crystal  theory  remark  hole barrier from the first layer into the second [eV]
interface of K0.5Na0.5TaO3 with SrHfO3, (001) orientation, at the in-plane lattice constant of KNbO3  an ML model of a dielectric-dependent hybrid + SOC  this method failed a lab check  0.2
interface of PbSnO3 with Ba0.5Sr0.5TiO3, (001) orientation, at the in-plane lattice constant of PbHfO3  an ML model of a dielectric-dependent hybrid + SOC  this method failed a lab check  0.2
interface of AgNbO3 with Ba0.5Pb0.5TiO3, (001) orientation, at the in-plane lattice constant of BiLuO3  an ML model of a dielectric-dependent hybrid + SOC  this method failed a lab check  0.1
interface of β-Al0.5In0.25Ga1.25O3 with β-Al1.5In0.25Ga0.25O3, (001) orientation, at the in-plane lattice constant of β-Al0.75Ga1.25O3  an ML model of a dielectric-dependent hybrid + SOC  this method failed a lab check  0.4
β-In0.25Ga1.75O3/β-Al1.5In0.5O3 on β-In0.25Ga1.75O3(010)  an ML model of a dielectric-dependent hybrid + SOC  this method failed a lab check  0.2
interface of Ca0.5Pb0.5Zr0.75Hf0.25O3 with PbSnO3, (001) orientation, at the in-plane lattice constant of SrTiO3  an ML model of a dielectric-dependent hybrid + SOC  this method failed a lab check  0.6
interface of K0.5Ag0.5NbO3 with PbZr0.25Ti0.75O3, (001) orientation, at the in-plane lattice constant of KTa0.5Sb0.5O3  an ML model of a dielectric-dependent hybrid + SOC  this method failed a lab check  -0.6
interface of β-(Al0.75In0.25)2O3 with β-(Al0.375Ga0.625)2O3, (010) orientation, at the in-plane lattice constant of β-AlIn0.25Ga0.75O3  an ML model of a dielectric-dependent hybrid + SOC  this method failed a lab check  -0.3
interface of Sr0.5Pb0.5Sn0.75Ti0.25O3 with SrHfO3, (001) orientation, at the in-plane lattice constant of SrZr0.25Sn0.75O3  an ML model of a dielectric-dependent hybrid + SOC  this method failed a lab check  1.0
interface of KNbO3 with KTa0.75Sb0.25O3, (001) orientation, at the in-plane lattice constant of PrGaO3  an ML model of a dielectric-dependent hybrid + SOC  this method failed a lab check  0.4
Ba0.5Pb0.5ZrO3/Sr0.5Pb0.5HfO3 on SrHf0.25Ti0.75O3(001)  an ML model of a dielectric-dependent hybrid + SOC  this method failed a lab check  -0.1
interface of KNbO3 with SrZrO3, (001) orientation, at the in-plane lattice constant of KTaO3  an ML model of a dielectric-dependent hybrid + SOC  this method failed a lab check  0.5
interface of SrZr0.25Sn0.75O3 with YSc0.75In0.25O3, (001) orientation, at the in-plane lattice constant of SrTiO3  an ML model of a dielectric-dependent hybrid + SOC  this method failed a lab check  -0.7
β-AlGaO3/β-Al0.75In0.25GaO3 on β-Al0.25Ga1.75O3(001)  an ML model of a dielectric-dependent hybrid + SOC  this method failed a lab check  -0.1
interface of Sr0.5Pb0.5HfO3 with KTaO3, (001) orientation, at the in-plane lattice constant of SrTiO3  an ML model of a dielectric-dependent hybrid + SOC  this method failed a lab check  1.2
interface of SrZr0.25Ti0.75O3 with AgSbO3, (001) orientation, at the in-plane lattice constant of AgNbO3  an ML model of a dielectric-dependent hybrid + SOC  this method failed a lab check  -0.6
BaSnO3/LaScO3 on PbHf0.25Sn0.75O3(001)  an ML model of a dielectric-dependent hybrid + SOC  this method failed a lab check  -0.6
interface of KTaO3 with SrZrO3, (001) orientation, at the in-plane lattice constant of KNb0.75Sb0.25O3  an ML model of a dielectric-dependent hybrid + SOC  this method failed a lab check  0.3
interface of β-(Al0.625Ga0.375)2O3 with β-Al0.75In0.5Ga0.75O3, (010) orientation, at the in-plane lattice constant of β-Al0.75In0.5Ga0.75O3  an ML model of a dielectric-dependent hybrid + SOC  this method failed a lab check  -0.1
SrZrO3/LaIn0.25Y0.75O3 on SrHf0.75Ti0.25O3(001)  an ML model of a dielectric-dependent hybrid + SOC  this method failed a lab check  -0.5
interface of β-Al0.5In0.25Ga1.25O3 with β-Al1.25In0.25Ga0.5O3, (001) orientation, at the in-plane lattice constant of β-AlIn0.25Ga0.75O3  an ML model of a dielectric-dependent hybrid + SOC  this method failed a lab check  0.3
Ca0.5Pb0.5GeO3/CaZr0.5Ti0.5O3 on Ba0.5Pb0.5TiO3(001)  an ML model of a dielectric-dependent hybrid + SOC  this method failed a lab check  1.1
BiYO3/LaSc0.25In0.75O3 on Ba0.5Pb0.5Hf0.25Sn0.75O3(001)  an ML model of a dielectric-dependent hybrid + SOC  this method failed a lab check  0.9
interface of β-Al1.25In0.25Ga0.5O3 with β-(Al0.75Ga0.25)2O3, (001) orientation, at the in-plane lattice constant of β-AlGaO3  an ML model of a dielectric-dependent hybrid + SOC  this method failed a lab check  0.1